These calculated values have been blurred a little, so none is exact

1. zinc-blende SiGe (F-43m), B on Ge's site next to interstitial F, an ordered alloy: approximate HSE06 (remark: B_Ge–F_i(0) can rearrange into a lower defect; B_Ge–F_i can rearrange into a lower defect) (0/2-) defect level below the bottom of the conduction band 0.29 eV